F-43m BN(110) on P63/mmc PdTe(10-10) by ML-r²SCAN+rVV10 (remark: this method failed a lab check) => ideal work of separation (W_sep) 0.38 J/m2
KLaS2(10-14) [R-3m]/LaAlO3(0001) [R-3c] interface by ML-r²SCAN+rVV10 (remark: this method failed a lab check) => ideal work of separation (W_sep) 0.83 J/m2
ZnSiO3(100) [C2/c]/Sb2TeSe2(0001) [R3m] interface by ML-r²SCAN+rVV10 (remark: this method failed a lab check) => ideal work of separation (W_sep) 0.56 J/m2
La2O3(110) [Ia-3]/RbNdO2(0001) [R-3m] interface by ML-r²SCAN+rVV10 (remark: this method failed a lab check) => ideal work of separation (W_sep) 0.70 J/m2
Ta3S2(010) [Aem2]/Hg2GeSe4(210) [I-4] interface by ML-r²SCAN+rVV10 (remark: this method failed a lab check) => ideal work of separation (W_sep) 0.29 J/m2
Ir(100) [Fm-3m]/InSe(0001) [R3m] interface by ML-r²SCAN+rVV10 (remark: this method failed a lab check) => ideal work of separation (W_sep) 1.37 J/m2
Ni3Sn4(001) [C2/m]/AgInSe2(103) [I-42d] interface by ML-r²SCAN+rVV10 (remark: this method failed a lab check) => ideal work of separation (W_sep) 1.13 J/m2
SnTe(110) [Fm-3m]/TiSi2(001) [Fddd] interface by ML-r²SCAN+rVV10 (remark: this method failed a lab check) => ideal work of separation (W_sep) 1.30 J/m2